Values estimated by a neural network for known or invented materials

[ML-r2SCAN with hybrid band edges] a-Al0.8Er0.2O1.5/Ge insulator-semiconductor interface (remark: a learned potential made the glass; this method failed a lab check; 4f levels left out): E_c(insulator) - E_c(semiconductor) = 2.84 eV
[ML-r2SCAN with hybrid band edges] amorphous Y0.6Si0.4O1.7 on GaN (remark: a learned potential made the glass; this method failed a lab check): E_c(insulator) - E_c(semiconductor) = 2.50 eV
[ML-r2SCAN with hybrid band edges] a-Sm0.9Ti0.1O1.55/single-layer WSe2 insulator-semiconductor interface (remark: a learned potential made the glass; this method failed a lab check; 4f levels left out): E_c(insulator) - E_c(semiconductor) = 2.62 eV
[ML-r2SCAN with hybrid band edges] amorphous Al0.7Ta0.3O1.8 on InAlAs2 (remark: a learned potential made the glass; this method failed a lab check): E_c(insulator) - E_c(semiconductor) = 1.62 eV
[ML-r2SCAN with hybrid band edges] a-N0.8Ge0.2O2.4/GaN insulator-semiconductor interface (remark: a learned potential made the glass; this method failed a lab check): E_c(insulator) - E_c(semiconductor) = 2.45 eV
[ML-r2SCAN with hybrid band edges] a-In0.6Sc0.4O1.29N0.14/GaN insulator-semiconductor interface (remark: a learned potential made the glass; this method failed a lab check): E_c(insulator) - E_c(semiconductor) = -0.71 eV
[ML-r2SCAN with hybrid band edges] amorphous Sn0.9Al0.1O1.95 on monolayer MoS2 (remark: a learned potential made the glass; this method failed a lab check): E_c(insulator) - E_c(semiconductor) = -1.33 eV
[ML-r2SCAN with hybrid band edges] amorphous Ti0.8Nd0.2O1.9 on Si (remark: a learned potential made the glass; this method failed a lab check; 4f levels left out): E_c(insulator) - E_c(semiconductor) = 0.35 eV
[ML-r2SCAN with hybrid band edges] amorphous Si0.8B0.2O1.16N0.5 on Si (remark: a learned potential made the glass; this method failed a lab check): E_c(insulator) - E_c(semiconductor) = 2.81 eV
[ML-r2SCAN with hybrid band edges] a-Tm0.9Nd0.1O1.09N0.27/GaN insulator-semiconductor interface (remark: a learned potential made the glass; this method failed a lab check; 4f levels left out): E_c(insulator) - E_c(semiconductor) = 1.11 eV
[ML-r2SCAN with hybrid band edges] a-In2Si2O7/single-layer WS2 insulator-semiconductor interface (remark: a learned potential made the glass; this method failed a lab check): E_c(insulator) - E_c(semiconductor) = -0.13 eV
[ML-r2SCAN with hybrid band edges] a-Mg0.6Nb0.4O1.16N0.29/single-layer MoS2 insulator-semiconductor interface (remark: a learned potential made the glass; this method failed a lab check): E_c(insulator) - E_c(semiconductor) = 1.75 eV